Calculated results with some random noise added

At the approximate r2SCAN meta-GGA level, Mo diffusing interstitially in anatase TiO2 (#141) (q=+4) (remark: If the spin changes on the way, to 2 unpaired electrons, the barrier in r2SCAN could be as low as 1.45 eV; If the spin changes on the way, to 2 unpaired electrons, the barrier in HSE06 could be as low as 1.45 eV) shows a migration barrier for 3D diffusion of 2.2 eV.
According to approximate HSE06 hybrid DFT, the O_N-V_N complex in β-Si3N4 (#176) (remark: the host may rearrange around O_N–v_N(-3); the host may rearrange around O_N–v_N(-4); O_N–v_N(-4) may not be converged) has a trap level E_t − E_v (3−/4−) of 4.99 eV.
At the approximate HSE06 hybrid DFT level, Ge on In's site next to N on O's site in bixbyite In2O3 (Ia-3) shows a pairing energy ((Ge_In–N_O)[3+] formed from Ge_In[+] + N_O[2+], > 0 is attractive) of -0.05 eV.
At the approximate HSE06 hybrid DFT level, the C_O-La_Hf complex in HfO2 (#29) shows a pairing energy ((C_O–La_Hf)[−] formed from C_O[0] + La_Hf[−], > 0 is attractive) of 0.68 eV.
At the approximate r2SCAN meta-GGA level, Al migration by the vacancy mechanism in Ni (Fm-3m) (fcc, on Ni's site, paired with a vacancy of Ni) shows a migration barrier for 3D diffusion of 1.2 eV.
At the approximate HSE06 hybrid DFT level, Ga on Zn's site next to S on O's site in wurtzite ZnO (P63mc) shows a pairing energy ((Ga_Zn–S_O)[+] formed from Ga_Zn[+] + S_O[0], > 0 is attractive) of -0.53 eV.
According to approximate HSE06 hybrid DFT, the Sn_In-V_In complex in InGaZnO4 (#10) (chemically ordered alloy) has a trap depth E_c − E_t (−/2−) of 1.96 eV.
At the approximate r2SCAN meta-GGA level, Ti diffusing interstitially in InP (q=+4) shows a migration barrier for 3D diffusion of 2.56 eV.
At the approximate HSE06 hybrid DFT level, F on O's site next to interstitial H in alpha-SnO (P4/nmm) shows a pairing energy ((F_O–H_i)[0] formed from F_O[+] + H_i[+] + 2 e⁻, > 0 is attractive) of 0.95 eV.
At the approximate HSE06 hybrid DFT level, the C_N-Sn_Ga complex in GaN shows a pairing energy (neutral defects, > 0 is attractive) of 2.77 eV.
At the approximate HSE06 hybrid DFT level, the point defect C_O in beta-Ga2O3 (#12) shows an acceptor ionization energy (0/−) of 3.47 eV.
According to approximate HSE06 hybrid DFT, the Al_Si-F_O complex in zircon-type HfSiO4 (remark: Al_Si–F_O(-2) has rearranged away from the named sites; the host may rearrange around Al_Si–F_O(-2); the host may rearrange around F_O(-1)) has a pairing energy ((Al_Si–F_O)[2−] formed from Al_Si[−] + F_O[−], > 0 is attractive) of -0.73 eV.
At the approximate HSE06 hybrid DFT level, the point defect Li_Al in AlN shows a trap level E_t − E_v (+/0) of 0.16 eV.
According to approximate HSE06 hybrid DFT, the V_Al-V_O complex in theta-Al2O3 has a trap level E_t − E_v (2−/3−) of 5.98 eV.
According to approximate r2SCAN meta-GGA, Ni diffusing interstitially in monoclinic ZrO2 (#14) (q=+2) (remark: At the highest saddle the closed shell isn't the lowest electronic state; If the spin changes on the way, to 2 unpaired electrons, the barrier in r2SCAN could be as low as 3.06 eV; If the spin changes on the way, to 2 unpaired electrons, the barrier in HSE06 could be as low as 2.79 eV) has a barrier to migration along the (1 0 0) plane of 3.52 eV.
According to approximate HSE06 hybrid DFT, P diffusing interstitially in MgO (q=-1) has a migration barrier for 3D diffusion of 0.82 eV.
According to approximate HSE06 hybrid DFT, the Ta_Mo-V_S complex in molybdenite (MoS2) (#194) has a trap level E_t − E_v (−/2−) of 1.33 eV.
According to approximate HSE06 hybrid DFT, Sb on Si's site next to interstitial C in diamond cubic Si (Fd-3m) has an acceptor ionization energy (0/−) of 0.93 eV.
At the approximate HSE06 hybrid DFT level, B on Si's site next to C on Si's site in 3C-SiC (F-43m) shows an acceptor ionization energy (0/−) of 1.52 eV.
At the approximate r2SCAN meta-GGA level, Ni diffusing interstitially in hexagonal La2O3 (#164) (q=+2, unpaired electrons: 2) (remark: The lowest form's or the saddle's largest moves, in the smaller cell and then in HSE06, add up to over 0.8 Å, so HSE06's value is less sure) shows a barrier to migration along the (0 0 1) plane of 1.16 eV.
According to approximate HSE06 hybrid DFT, Ga on Hf's site next to a vacancy of O in HfZrO4 (Pc) (an ordered alloy) has a trap level E_t − E_v (−/2−) of 4.88 eV.
At the approximate HSE06 hybrid DFT level, Sb on Si's site next to a vacancy of Si in zinc-blende SiGe (F-43m) (an ordered alloy) (remark: Sb_Si–v_Si(+1) can rearrange into a lower defect; Sb_Si–v_Si can rearrange into a lower defect) shows a pairing energy ((Sb_Si–V_Si)[+] formed from Sb_Si[+] + V_Si[0], > 0 is attractive) of 0.67 eV.
At the approximate HSE06 hybrid DFT level, the O_As-V_As complex in AlAs (remark: the host may rearrange around O_As–v_As(+1); the host may rearrange around O_As–v_As(0); O_As–v_As can rearrange into a lower defect) shows a trap level E_t − E_v (+/0) of 0.38 eV.
At the approximate HSE06 hybrid DFT level, the Al_B-Mg_B complex in h-BN (#194) (remark: Al_B–Mg_B(0) has rearranged away from the named sites) shows a pairing energy ((Al_B–Mg_B)[0] formed from Al_B[0] + Mg_B[0], > 0 is attractive) of 1.2 eV.
At the approximate HSE06 hybrid DFT level, the P_C-S_C complex in diamond (C) shows a pairing energy ((P_C–S_C)[+] formed from P_C[+] + S_C[0], > 0 is attractive) of -0.66 eV.
At the approximate HSE06 hybrid DFT level, Al on Si's site next to Al on Si's site in alpha-quartz SiO2 (P3221) shows a trap level E_t − E_v (−/2−) of 3.3 eV.
According to approximate HSE06 hybrid DFT, the Si_As-V_As complex in GaAs has a trap level E_t − E_v (0/2−) of 1.49 eV.
According to approximate r2SCAN meta-GGA, Sn diffusing interstitially in ZnTe (q=0) has a migration barrier for 3D diffusion of 0 eV.
According to approximate HSE06 hybrid DFT, the point defect V_W in 2H-WSe2 (remark: at or just beyond a band edge in HSE06) has a trap level E_t − E_v (+/0) of -0.18 eV.
At the approximate HSE06 hybrid DFT level, the Nb_Ti-V_Sr complex in tetragonal SrTiO3 (#140) (remark: sensitive to the host's soft mode; the perfect host can distort, which the reference lacks) shows a pairing energy ((Nb_Ti–V_Sr)[−] formed from Nb_Ti[+] + V_Sr[2−], > 0 is attractive) of -0.32 eV.
At the approximate r2SCAN meta-GGA level, Ti-vacancy-assisted migration of Ti-site Mn in hcp Ti (#194) shows a barrier to migration along the (0 0 1) plane of 0.62 eV.
According to approximate r2SCAN meta-GGA, P-vacancy-assisted migration of P-site S in GaP (q=+2) (remark: The guest and the vacancy have formal charges of one sign, so they may repel, and be kept together only by the definition) has a migration barrier for 3D diffusion of 2.87 eV.